Approximate values: calculated results with some random noise added.

This section concerns O migration by the interstitial mechanism in SiC (P63mc, 4H, charge -2), whose upper bound for the barrier height of long-range 3-D migration in approximate r²SCAN is about 3.59 eV.
The approximate r²SCAN value of the upper bound to the energy barrier for 2D migration in the (0 1 0) plane for Au(i) diffusion in polar orthorhombic hafnia (Pca21, no. 29, q = -1) (remark: In r2SCAN a form with the displaced host atom further from the guest, or the host further rearranged, lies up to 0.1 eV below the lowest compact form) is 1.66 eV.
Modelling Zr(i) diffusion in orthorhombic disilicon dinitride oxide (Cmc21, no. 36, q = +2, unpaired electrons: 2) with approximate r²SCAN, one finds that the upper bound to the energy barrier for 2D migration in the (1 0 0) plane is about 4.07 eV.
The short answer is that the approximate r²SCAN upper bound for the barrier height of long-range 3-D migration for diffusion of the S(O)-v(O) complex in monoclinic hafnia (P21/c, no. 14, q = 0) is 3.1 eV.
Approximate r²SCAN upper bound for the barrier height of long-range 3-D migration for Cu(i) diffusion in ordered zinc-blende In0.5Ga0.5As (P-4m2, no. 115, q = +1) (remark: The lowest form's or the saddle's largest moves, in the smaller cell and then in HSE06, add up to over 0.8 Å, so HSE06's value is less sure): 0.6 eV.
For Zr(i) diffusion in bulk 2H-tungsten diselenide (P63/mmc, no. 194, q = +2, unpaired electrons: 2) (remark: r2SCAN's barrier changed by -0.15 eV from the smaller supercell to the larger, so it may not be converged in the cell's size), approximate r²SCAN gives the upper bound for the barrier height of long-range 3-D migration as 3.85 eV.
